Estimates, from a fitted model

For each compound: ML-estimated bandgap [electron volts]; ML-estimated compression modulus [GPa]; ML-estimated formation enthalpy [eV/atom]; ML-estimated coefficient of linear thermal expansion [10⁻⁶ K⁻¹]; ML-estimated Debye θ [K]
Mg3GeAs2O10, 5.53, 108, -2.28, 7.7, 554
Cs2PdI5.77Br0.23, 1.10, 12.9, -0.93, 43.3, 102
rhodium(III) bromide, 1.50, 23.5, -0.59, 22.5, 164
BiLiCs2Cl6, 3.47, 19.9, -1.77, 34.9, 170
Al2BaGeS6, 3.53, 38.4, -1.37, 10.9, 292
Y2LaICl6O13, 4.23, 34.6, -1.51, 21.7, 245
CsSmHgTe3, 1.69, 20.9, -1.13, 21.5, 128
Ag10Zn2Sb4S13, 1.85, 37.4, -0.29, 14.0, 170
Zn0.9Cd0.1S, 3.39, 75, -1.02, 7.1, 325
Sm3WO7, 2.34, 135, -3.34, 8.3, 395
Bi3Eu2S3I3Cl4, 1.48, 24.7, -1.28, 19.7, 145
CsCa2Sb3O10, 3.84, 111, -2.22, 9.6, 443
Pd5H4O5Br13N, 1.54, 13.0, -0.44, 26.2, 136
Y0.9985Ce0.0015FeO3, 2.10, 183, -2.87, 10.1, 537
Hg0.87Zn0.13Se [F-43m], 0.43, 55, -0.29, 4.9, 154
Ba4Sb3O8Cl, 3.20, 41.8, -2.40, 16.0, 234
CaMn(PO4)2, 2.10, 82, -2.59, 9.5, 530
Al2Cr4O9, 3.39, 220, -2.75, 6.9, 737
YbCa4B4SbO14, 3.80, 115, -3.06, 7.6, 512
BaZrS0.2Te2.8 [Pnma], 0.51, 44.5, -1.47, 16.5, 189
Sb8.92Bi17.08Se38, 0.74, 37.4, -0.27, 16.6, 171
Zn0.29Cd0.71S, 2.67, 64, -0.84, 5.2, 244
Tl0.92In0.8Sn0.08Se2, 1.69, 24.3, -0.54, 10.5, 146
Sr3Y3ScS9, 2.65, 64, -2.39, 11.6, 321